AlZn electrode on amorphous ZrO2, with 7 interfacial O atoms per nm² | ML-r²SCAN (remark: a learned potential made the glass; this method failed a lab check) | effective gate work function φ_m,eff: 3.7 eV
Li2SrSiO4 (I-42m) | ML-HSE06 | total (electronic + ionic) dielectric constant: 9
Li2S·5H2O (Cmcm, orthorhombic), neutral oxygen monovacancy, μ_O at the O-rich limit | ML-r2SCAN+rVV10 | E_f: 3.8 eV
glassy 68.4GeO2-13.9PbO-7La2O3-10.7SnO2 (mol%) | ML-r2SCAN+rVV10 (remark: a learned potential made the glass) | mass per unit volume: 5.3 g cm⁻³
PdSn on 6H-SiC(0001) | ML-r²SCAN | interface energy per unit area: 1.7 J/m²
NaZnPo (P4/nmm, tetragonal) | ML-r2SCAN+rVV10 | formation energy per atom: -0.4 eV/atom
TiN(001) coating on fluorite-structured ThO2(111) | ML-r2SCAN+rVV10 with HSE06 band edges | n-type SBH: 1.6 eV
amorphous Sb25Ge26P12Te37 | ML-r²SCAN (remark: a learned potential made the glass) | total dielectric constant (electronic + ionic): 38
ScMn3Ni8 (01-13) surface (P3m1, trigonal) | ML-r²SCAN | E_vac − E_F: 4.2 eV
Hf3Mn (0001) surface (P312, trigonal) | ML-r²SCAN | E_vac − E_F: 3.7 eV
NdSeO4 (I222, orthorhombic) | ML-r2SCAN, quasi-harmonic to first order | mean linear thermal expansion coefficient at 300 K from r2SCAN: 9 ppm/K
IrAsS (C2221, orthorhombic) | ML-r²SCAN | effective mass of electrons: 0.6 m₀
Sr2GaMoO5N (010) surface (Cc, monoclinic) | ML-r²SCAN | surface energy: 0.9 J/m²
Bi (R-3m), dilute Mo solute | ML-r2SCAN+rVV10 | solution energy referenced to the solute's elemental chemical potential: 3.2 eV
Zn impurity in Ag at T = 800 K | ML-r²SCAN | GB segregation free energy: -0.1 eV
largely disordered Tl3Hf on amorphous HfO2 | ML-r²SCAN (remark: a learned potential made the glass; this method failed a lab check) | effective gate work function φ_m,eff: 3.6 eV